Output of a DFT surrogate (not first-principles results).

We ran ML-r2SCAN on Ba3Ga2Ge4 (C2/m) and found that its Drude plasma frequency is 2.1 eV.

When U4InSe3S12 (P-1) is calculated with ML-r2SCAN, the shear modulus μ is 17 GPa.